Estimates for ideal, clean interfaces

the Mo3Si(111)/Pt(110) interface was studied in estimated r2SCAN+rVV10, where its interfacial work of separation equals 5.36 J/m^2.

P63/mmc CuS(0001) on P63mc AlN(10-10) was studied in estimated r2SCAN+rVV10 (remark: this method failed a lab check: work of separation), where its interfacial work of separation equals 1.6 J/m^2.

the Ir2P(100)/Ho(10-10) interface was studied in estimated r2SCAN+rVV10, where its interfacial work of separation equals 5.06 J/m^2.

Within estimated r2SCAN+rVV10, Fd-3m LaRh2(110) on Pnma Ru2Si(010) is found to have an interfacial work of separation of 3.73 J/m^2.

the Al(110)/Ni3N(11-21) interface was studied in estimated r2SCAN+rVV10, where its interfacial work of separation equals 3.42 J/m^2.

Within estimated r2SCAN+rVV10, the Zr2InN(0001)/SnO2(110) interface (remark: this method failed a lab check: work of separation) is found to have an interfacial work of separation of 4.99 J/m^2.

Within estimated r2SCAN+rVV10, the RuAl(100)/SnO(001) interface (remark: this method failed a lab check: work of separation) is found to have an interfacial work of separation of 2.23 J/m^2.

the AlN(0001)A/Li2O(111) interface was studied in estimated r2SCAN+rVV10, where its interfacial work of separation equals 2.36 J/m^2.

Within estimated r2SCAN+rVV10, the PdTe(10-10)/MgV2O6(001) interface (remark: this method failed a lab check: work of separation) is found to have an interfacial work of separation of 0.25 J/m^2.

the Pd4S(001)/Ni2Si(001) interface was studied in estimated r2SCAN+rVV10, where its interfacial work of separation equals 4.36 J/m^2.

Within estimated r2SCAN+rVV10, the ErAs(100)/TaGe2(10-10) interface is found to have an interfacial work of separation of 1.8 J/m^2.

Within estimated r2SCAN+rVV10, Pm-3m CoGa(110) on P63/mmc Re(10-11) is found to have an interfacial work of separation of 4.62 J/m^2.

I4/mmm NbGa3(001) on I4/mmm TiGa3(112) was studied in estimated r2SCAN+rVV10, where its interfacial work of separation equals 2.91 J/m^2.

Pm-3m ZrRh3(110) on Ia-3 Dy2O3(110) was studied in estimated r2SCAN+rVV10 (remark: this method failed a lab check: work of separation), where its interfacial work of separation equals 2.41 J/m^2.

Within estimated r2SCAN+rVV10, I4/mmm TiAl3(001) on Pm-3m LiTl(110) is found to have an interfacial work of separation of 1.96 J/m^2.

Within estimated r2SCAN+rVV10, the MnPt(001)/cubic C(111) interface (remark: this method failed a lab check: work of separation) is found to have an interfacial work of separation of 4.83 J/m^2.